# Learned estimates of DFT results for possibly hypothetical materials

ML-r2SCAN run on Co2TaC2Sb2 (R-3m, no. 166) finished: theoretical density = 8.53 g/cm3
ML-r2SCAN with HSE06 band edges run on Mg2SiGeP4 (I-4, no. 82), phosphorus vacancy (V_P), in the growth that favours it most (remark: further charges may be stable) finished: E_form at the VBM (q = -1) = 3.87 eV
ML-r2SCAN + spin-orbit coupling run on RbIrS2 (R-3m) finished: VB spin-splitting coefficient α = 0.0000 eV Å
ML-r2SCAN run on MgNi4Si6 (I-42m, no. 121) finished: minimum unscreened plasma frequency = 3.45 eV
ML-r2SCAN run on TmHfTiGa4 (P-1, no. 2) finished: interband contribution to ε2 at 0.5 eV = 51
ML-r2SCAN run on Pt2ZnAl (P4/mmm, no. 123) finished: solar-weighted absorptance of an optically thick sample = 35.5 %
ML-r2SCAN+U+rVV10 run on MnCuSn2F7 (Pm, no. 6) finished: atomic volume = 14.9 Å³ per atom
ML-r2SCAN run on BaP4 (P21/c), at 300 K finished: κ-weighted median phonon speed = 2.11 km s⁻¹
ML-r2SCAN+rVV10 run on amorphous Bi39Se61 (remark: a learned potential made the glass) finished: ⟨CN⟩ = 3.4
ML-r2SCAN+U run on Tl2Co3AgO8 (I-4m2, no. 119) finished: Poisson's ratio σ = 0.381
ML-r2SCAN run on TaTi3Ru4 (P4/mmm, no. 123) finished: elastic constant C66 = 98.4 GPa
ML-r2SCAN+rVV10 run on LaYSc2Mn3Bi5 (P63/mmc, no. 194) finished: density of states at the Fermi level with spin-orbit coupling = 0.420 per eV per atom
ML-r2SCAN run on BaSr3In4Sn14 (Cm, no. 8) finished: theoretical density = 6.12 g/cm3
ML-r2SCAN+rVV10 run on Sr3TeO2 (P-3m1, no. 164) finished: predicted smallest direct band-gap energy Eg,dir = 1.89 eV
ML-r2SCAN+rVV10 run on W(110) on MoB(110) (α-MoB structure) (remark: this method failed a lab check) finished: contact angle = 76 degrees
ML-r2SCAN run on AuSb2 (C2/c, no. 15) finished: minimum unscreened plasma energy over polarizations = 4.32 eV